Machine-learning estimates, not calculations

ML-HSE06 gives the Sc_Zr-V_O complex in HfZrO4 in Pc (an ordered alloy) a binding energy with pair and constituents neutral of 3.56 eV.
surrogate HSE06 gives Al on B's site next to Ca on B's site in cubic BAs a binding energy (positive if they attract) (between neutral defects) of 0.1 eV.
ML-estimated HSE06 gives the 1NN complex of Ca substituting for Ga with one Se atom in place of a host O atom in β-Ga2O3 a binding energy of the -1 complex of -0.15 eV.
ML-predicted HSE06 predicts that a nearest-neighbor pair of an In interstitial and Mo in place of one In atom in bixbyite In2O3 in Ia-3 (remark: shallow levels aren't counted) has an energy of the +3/+2 transition above the valence band top of 1.93 eV.
ML-r2SCAN predicts that vacancy-mediated Re diffusion in Si in Fd-3m (diamond-cubic, on Si's site, paired with a vacancy of Si, charge +1) has a migration barrier of 1.91 eV.
surrogate HSE06 gives the Al_Zr-Si_Zr complex in monoclinic ZrO2 a E_B (neutral) of 0.79 eV.
ML-estimated HSE06 gives the +1 state of Mn interstitial in ZnSe (zinc-blende) a migration barrier of 0.47 eV.
surrogate r2SCAN predicts that Ge_Ir–V_Ir pair in fcc Ir has a migration barrier of 2.14 eV.